Surrogate-model predictions

P42/nmc Nb4O5(100) on top of Pm-3m TiRu(100) | surrogate r2SCAN+rVV10 | work of interfacial separation 4 J/m2
P-6m2 molybdenum monocarbide (10-11) on top of I4/mcm silver tetrafluoroaurate (110) | surrogate r2SCAN+rVV10 (remark: this method failed a lab check: work of separation) | work of interfacial separation 3 J/m2
P63/mmc Zn(0001) on P-6m2 InSe(0001) | surrogate r2SCAN+rVV10 (remark: this method failed a lab check: work of separation) | work of interfacial separation 0.3 J/m2
Cu(111) on VN(001) (rock salt structure) | surrogate r2SCAN+rVV10 (remark: this method has passed no lab check, and failed one on pairs that react) | work of separation (WoS) 1.8 J/m2